# Machine-learning estimates (not calculations)

ML-r2SCAN with HSE06's shift run on amorphous Al83B17 oxide (remark: a learned potential made the glass; this method failed a lab check) finished: predicted Tauc gap = 5.87 eV
ML-DFT (r2SCAN) run on VSi2/CdS(000-1) Schottky contact finished: interface energy = 1.42 J/m²
ML-DFT (r2SCAN) run on amorphous Fe77Te14Mo9 (remark: a learned potential made the glass) finished: formation energy = 0.16 eV/atom
ML-DFT (r2SCAN) run on AgBiVO5 (P-1), temp. 300 K finished: isotopically pure lattice thermal conductivity = 1.91 W/(m K)